Neural-network predictions for real and hypothetical materials (not calculations).

| formula | space group | system | theory | energy of formation [eV] |
|---|---|---|---|---|
| Li2V2Te3Se3 | P2_1/c | v_Te^0 defect, Te-rich | ML-r2SCAN+U | 0.79 |
| Te3SeO8 | P-1 | neutral Se vacancy, Se-rich | ML-r2SCAN+rVV10 | 3.89 |
| K2Zn22HgSe22O2 | P1 | V_Hg^0 defect, Hg-rich | ML-r2SCAN+rVV10 | 1.73 |
| Nb3Ni4As4 | Pm | V_Nb^0 defect, Nb-rich | ML-DFT (r2SCAN) | 1.58 |
| CaAs3 | C2/m | V_Ca^0 defect, Ca-rich | ML-r2SCAN+rVV10 | 3.75 |
| Y4Pd2H9 | P-1 | V_Pd^0 defect, Pd-rich | ML-DFT (r2SCAN) | 1.58 |
| Sc5CoIr4 | P4/mmm | V_Sc^0 defect, Sc-rich | ML-DFT (r2SCAN) | 3.71 |
| ZrBe2C2 | P-3m1 | V_C^0 defect, C-rich | ML-DFT (r2SCAN) | 1.83 |
| Ca2Ir2Si | C2/c | neutral Si vacancy, Si-rich | ML-DFT (r2SCAN) | 4.03 |
| Zr3O2 | Amm2 | V_O^0 defect, O-rich | ML-DFT (r2SCAN) | 5.71 |
| K3Tl(TeO3)2 | C222 | V_Tl^0 defect, Tl-rich | ML-DFT (r2SCAN) | 2.45 |
| Na3Tl3Fe2Se6 | P1 | V_Se^0 defect, Se-rich | ML-DFT (r2SCAN) | 2.19 |
| ScAuSb | P6_3/mmc | V_Sb^0 defect, Sb-rich | ML-r2SCAN+rVV10 | 1.98 |
| WMo3 | Pnn2 | V_W^0 defect, W-rich | ML-DFT (r2SCAN) | 3.30 |
| TiSeS | P3 | neutral Ti vacancy, Ti-rich | ML-r2SCAN+rVV10 | 5.93 |
| Sc6AuPd5 | Cmmm | neutral Sc vacancy, Sc-rich | ML-DFT (r2SCAN) | 2.01 |